Surrogate-model predictions

{"formula": "4H-SiC", "case": "N(C) diffusing via V(C) [-2]", "xc": "ML-r2SCAN", "migration enthalpy [eV]": 3.73}
{"formula": "InGaZnO4", "sg": "P2/m", "case": "Cr interstitial beside Ta at a Ga site, an ordered alloy", "xc": "ML-estimated HSE06", "E_B (neutral) [eV]": 0.35}
{"formula": "germanium", "case": "extra Mn atom between lattice sites immediately neighbouring a single Li interstitial", "xc": "surrogate HSE06", "binding energy evaluated at the valence band's top [eV]": -0.18}
{"formula": "zinc-blende InP", "sg": "F-43m", "case": "Li on In's site next to Ti on In's site", "xc": "ML-estimated HSE06", "remark": "shallow levels aren't counted", "transition level above valence band (0/-1) [eV]": 0.11}
{"formula": "α-Al2O3", "case": "complex of Sn substituting for Al and W on the Al site", "xc": "estimated HSE06", "remark": "shallow levels aren't counted", "+3/+2 charge-state transition energy above the VBM [eV]": 2.92}
{"formula": "ferroelectric orthorhombic HfO2", "case": "extra, interstitial Li atom beside a Hf vacancy", "xc": "estimated HSE06", "energy lowering upon pairing, v_Hf(-1) + Li_i(+1) → v_Hf–Li_i(0) [eV]": 2.03}
{"formula": "CuAu-I ordered InGaAs2", "sg": "P-4m2", "case": "nearest-neighbour pair of the W_In substitutional defect and a single Te atom replacing As, an ordered alloy", "xc": "ML-estimated HSE06", "remark": "shallow levels aren't counted", "transition level above valence band (+2/0) [eV]": 0.6}
{"formula": "rutile (TiO2)", "case": "Mg on Ti's site next to Si on Ti's site", "xc": "ML-HSE06", "reaction energy gain for Mg_Ti(0) + Si_Ti(0) → Mg_Ti–Si_Ti(0) [eV]": 0.43}
{"formula": "wurtzite AlN", "case": "Si on the Al site beside an In atom occupying an Al site", "xc": "ML-HSE06", "binding energy (positive if they attract) (Fermi level at mid-gap) [eV]": 0.07}
{"formula": "HfZrO4", "sg": "Pc", "case": "Si_Zr-Be_i complex, an ordered alloy", "xc": "ML-predicted HSE06", "binding energy (positive if they attract) (Si_Zr(0) + Be_i(+2) → Si_Zr–Be_i(+2)) [eV]": 1.19}
{"formula": "A-type La2O3", "case": "Zr_La-Cu_i pair", "xc": "estimated HSE06", "energy released by the reaction Zr_La(+1) + Cu_i(+2) → Zr_La–Cu_i(+3) [eV]": 0.25}
{"formula": "Si3N4", "case": "+1 state of Pt_int, β-phase", "xc": "ML-HSE06", "migration energy [eV]": 0.52}
{"formula": "YOF", "sg": "R-3m", "case": "mobile interstitial Ru carrying total charge +1, rhombohedral", "xc": "estimated r2SCAN", "migration barrier [eV]": 2.25}
{"formula": "bixbyite In2O3", "case": "F interstitial beside substitutional Fe on the In sublattice", "xc": "ML-estimated HSE06", "binding energy (positive if they attract) (Fermi level at the host's own trapped hole's level) [eV]": 0.13}
{"formula": "quartz-type GeO2", "case": "Sc-on-Ge substitution directly beside a single Si atom replacing Ge", "xc": "estimated HSE06", "remark": "shallow levels aren't counted", "+1/0 thermodynamic level (from VBM) [eV]": 0.94}
{"formula": "bulk 2H-MoS2", "case": "single Ni interstitial as a nearest neighbour of Ta substituting for Mo", "xc": "estimated HSE06", "complex binding energy, Ta_Mo(-1) + Ni_i(0) → Ta_Mo–Ni_i(-1) [eV]": 0.1}
{"formula": "periclase (MgO)", "case": "Cl_O-N_O pair", "xc": "estimated HSE06", "remark": "shallow levels aren't counted", "transition level for +2/+1 relative to the VBM [eV]": 0.83}
{"formula": "wurtzite BeO", "case": "nearest-neighbour pair of the As_Be substitutional defect and the H interstitial", "xc": "ML-HSE06", "remark": "shallow levels aren't counted", "transition level above valence band (+2/0) [eV]": 3.96}
{"formula": "rutile SnO2", "sg": "P42/mnm", "case": "substitutional Ca on the Sn sublattice next to Lu in place of one Sn atom", "xc": "ML-estimated HSE06", "remark": "shallow levels aren't counted", "thermodynamic -1/-2 level above the valence band [eV]": 1.54}
{"formula": "zinc-blende ZnSe", "case": "Mn_int carrying total charge +2", "xc": "ML-r2SCAN", "migration barrier [eV]": 0.54}
{"formula": "cubic BN", "case": "complex of interstitial Na and one Be atom in an interstitial position at nearest-neighbour separation", "xc": "ML-predicted HSE06", "charge-neutral pair binding energy [eV]": 1.05}
{"formula": "alpha-quartz SiO2", "case": "extra O atom between lattice sites directly beside Li at an interstitial site", "xc": "surrogate HSE06", "remark": "shallow levels aren't counted", "ε(+1/0) above the valence band maximum [eV]": 2.7}
{"formula": "zinc-blende AlAs", "case": "La on Al moving with a neighbouring V_Al in the -3 charge state", "xc": "ML-HSE06", "diffusion barrier [eV]": 2.42}
{"formula": "diamond", "case": "complex of boron replacing a carbon atom and a hydrogen interstitial", "xc": "ML-estimated HSE06", "remark": "shallow levels aren't counted", "transition level above valence band (0/-1) [eV]": 3.82}